Surrogate-model predictions

We ran ML-predicted r2SCAN+rVV10 on cubic CsF (100)/stannite-type Cu₂CdGeTe₄ (001) and found that its W_sep is 0.36 J m⁻².
When cubic Ge (111)/tetragonal Sr₄P₂O (001) is calculated with ML-predicted r2SCAN+rVV10, the W_sep is 1.05 J m⁻².
We ran ML-predicted r2SCAN+rVV10 on the interface between Li (110) and TaN-ended ε-TaN-type TaN (0001) (remark: this method has passed no lab check, and failed one on pairs that react) and found that its W_sep is 2.86 J m⁻².
We ran ML-predicted r2SCAN+rVV10 on P63/mmc NiSb(10-10) on Pmn21 Ag3AsS4(010) (remark: this method failed a lab check: work of separation) and found that its W_sep is 0.49 J m⁻².